# Properties predicted by machine learning for real and hypothetical materials (not simulated directly)

ML-r²SCAN+rVV10 run on Ga1 H1 Si1 Sr1 (P3_121, #152), (10-10) face finished: surface energy = 1.01 J m⁻²
ML-r²SCAN+rVV10 with HSE06 band edges run on AgMg(110) on MgAl2O4(001) (spinel structure) finished: Schottky barrier to the conduction band = 2.50 eV
ML-r²SCAN with HSE06's shift run on a-Ti51S36Sb13 (remark: a learned potential made the glass; this method failed a lab check) finished: predicted Tauc band gap = 2.36 eV
ML-r²SCAN+rVV10 run on Na2MnPb3Br12 (sodium manganese lead bromide) (P2_1/c, #14) finished: enthalpy of formation = -1.19 eV atom⁻¹
ML-r2SCAN run on Mg3CdGa8O16 (magnesium cadmium gallium oxide) (P6_322, #182), (0001) face finished: valence band maximum below the vacuum level = 5.93 eV
ML-r²SCAN+rVV10 run on 2L-PbPO3F (remark: this method failed a lab check) finished: separation energy per unit area = 0.354 J m⁻²
ML-r²SCAN+rVV10 run on C10H12N2O3S (P-1, #2) finished: average electron effective mass = 6.9 m_e
ML-r²SCAN+rVV10 with HSE06 band edges run on interface between Rh(111) and HfGeO4(001) finished: Schottky barrier to the conduction band = 2.33 eV
ML-r²SCAN+rVV10 run on Y2Mg3P4 (P2/m) (remark: without LO-TO splitting) finished: highest optical phonon frequency at Γ = 386 1/cm
an ML model of a dielectric-dependent hybrid + SOC run on β-Al0.25In0.5Ga1.25O3/β-Al1.25Ga0.75O3 on β-Al0.25Ga1.75O3(001) (remark: this method failed a lab check) finished: electron barrier from the first layer into the second layer = 1.34 eV
ML-r2SCAN run on ScTi6Pd7Ge7 (scandium titanium palladium germanide) (R3, #146) finished: shear modulus = 50 GPa
ML-r²SCAN+rVV10 with HSE06 band edges run on BaPdS2 (Cmcm), Ba on Pd's site, in the growth that favours it most (remark: further charges may be stable) finished: ΔHf (EF = E_VBM + Eg/2) = 1.95 eV